Estimated by a model fitted to DFT

formula & symmetry & case & method & remark & result \\
\hline
monoclinic hafnium(IV) oxide & - & As-on-O substitution next to a W-on-Hf substitution & ML-HSE06 hybrid DFT & shallow levels aren't counted & (-2/-3) CTL above the VBM 5.58 eV \\
periclase (magnesium monoxide) & - & Sc-on-Mg substitution next to interstitial N & ML-HSE06 hybrid DFT & shallow levels aren't counted & (+3/+2) CTL above the VBM 0.56 eV \\
zircon-type ZrSiO$_{4}$ & - & Be-on-Si substitution next to a Zr vacancy defect & ML-predicted HSE06 hybrid DFT & shallow levels aren't counted & (-4/-6) CTL above the VBM 3 eV \\
wurtzite AlN & P63mc & Li on Al's site next to interstitial vanadium (V, which isn't a vacancy) & ML-estimated HSE06 hybrid DFT & shallow levels aren't counted & (+1/0) CTL above the VBM 2.29 eV \\
hafnon (hafnium(IV) silicate) & - & W-on-Hf substitution next to a Zr-on-Si substitution & ML-estimated HSE06 hybrid DFT & shallow levels aren't counted & (-4/-5) CTL above the VBM 7.16 eV \\
theta-aluminum(III) oxide & - & Nb-on-Al substitution next to a Nb-on-Al substitution & ML-HSE06 hybrid DFT & shallow levels aren't counted & (+3/+2) CTL above the VBM 2.57 eV \\
beta-Si3N4 & P63/m & Ge on Si's site next to Na on Si's site & estimated HSE06 hybrid DFT & shallow levels aren't counted & (+1/0) CTL above the VBM 0.39 eV \\
cubic scandium sesquioxide & #206 & Sc vacancy defect next to interstitial Cr & ML-predicted HSE06 hybrid DFT & shallow levels aren't counted & (+3/+2) CTL above the VBM 0.77 eV \\
4H-carborundum & #186 & native C interstitial next to interstitial Fe & estimated HSE06 hybrid DFT & shallow levels aren't counted & acceptor ionization energy (0/-1) 2.57 eV \\
wurtzite gallium mononitride & - & Y-on-Ga substitution next to a native Ga interstitial & ML-HSE06 hybrid DFT & shallow levels aren't counted & (+1/-1) CTL above the VBM 3.1 eV \\
BN & F-43m & W on B's site next to interstitial B & estimated HSE06 hybrid DFT & shallow levels aren't counted & (+2/+1) CTL above the VBM 2.32 eV \\
α-quartz silicon(IV) oxide & #154 & C-on-O substitution next to interstitial Li & ML-HSE06 hybrid DFT & shallow levels aren't counted & (+1/0) CTL above the VBM 3.28 eV \\